Machine-learning estimates, not calculations

Compound, Symmetry, Case, Functional, Remark, Result
WSe2, -, "-1 state of diffusing Bi interstitials, bulk 2H", estimated r2SCAN, -, migration enthalpy 1.51 eV
"Hf0.5Zr0.5O2 in hafnia's polar orthorhombic form, with Hf and Zr in alternate (001) planes", -, substitutional P on the Hf site adjacent to the Ag-on-Zr substitution, ML-estimated HSE06, -, "complex binding energy, Ag_Zr(-3) + P_Hf(-1) → Ag_Zr–P_Hf(-4) 0.18 eV"
monoclinic ZrO2, -, Ti in place of one Zr atom beside Ba at a Zr site, surrogate HSE06, shallow levels aren't counted, transition level above valence band (0/-2) 1.75 eV
"SiGe, ordered as zinc blende (the real alloy is random)", -, Mg on Ge's site next to N on Ge's site, estimated HSE06, -, binding energy for E_F pinned at the valence band's top 0.93 eV
alpha-Al2O3, R-3c, substitutional Lu on the Al site as a nearest neighbour of a single Na interstitial, ML-estimated HSE06, -, binding energy (positive if they attract) (Lu_Al(+1) + Na_i(+1) → Lu_Al–Na_i(+2)) -0.09 eV
zinc-blende GaP, -, complex of Ca on the Ga site and Zn substituting for Ga, ML-predicted HSE06, -, "energy lowering upon pairing, Ca_Ga(-1) + Zn_Ga(-1) + 2 h⁺ → Ca_Ga–Zn_Ga(0) 0.1 eV"
monoclinic HfO2, -, Y occupying one Hf site and substitutional S on the O site on neighbouring sites, ML-HSE06, shallow levels aren't counted, energy of the -1/-2 transition above the valence band top 5.67 eV
4H-SiC, -, first-neighbour pair formed by one Ti atom in place of a host C atom and P occupying one Si site, ML-predicted HSE06, -, "complex binding energy, P_Si(+1) + Ti_C(+1) → P_Si–Ti_C(+2) 0.36 eV"
HfSiO4, I41/amd, Ge on Si's site next to interstitial K, surrogate HSE06, shallow levels aren't counted, thermodynamic charge transition level (+1/-1) from the valence band 5.22 eV
anatase (TiO2), -, C on O's site next to Cu on Ti's site, ML-HSE06, shallow levels aren't counted, position of the +1/-1 level above the VBM 3.6 eV
diamond-cubic Ge, -, complex of vanadium on a lattice site and an interstitial C atom, ML-estimated HSE06, -, binding energy E_b for vanadium_Ge^{+} + C_i^{0} ⇌ (vanadium_Ge–C_i)^{+} (positive = bound) 0.93 eV
alpha-CaF2, -, Ti on Ca's site next to interstitial Cr, estimated HSE06, shallow levels aren't counted, transition level above valence band (0/-1) 8.6 eV
β-Si3N4, P63/m, Mn_i interstitial beside B on the Si site, surrogate HSE06, shallow levels aren't counted, CBM-referenced depth of ε(-1/-2) 0.18 eV
quartz-type GeO2, -, substitutional aluminum on the germanium sublattice next to zirconium replacing a germanium atom, surrogate HSE06, -, pair binding energy for a Fermi level at the host's own trapped hole's level 0.22 eV
hexagonal La2O3, -, carbon in place of one oxygen atom paired with a Mo_La substitution, ML-predicted HSE06, shallow levels aren't counted, (+7/+5) level measured from the valence band maximum 2.17 eV
molybdenite (MoS2), P63/mmc, Al in place of one Mo atom paired with C at a S site, ML-predicted HSE06, -, "energy lowering upon pairing, Al_Mo(-2) + C_S(0) → Al_Mo–C_S(-2) 0.46 eV"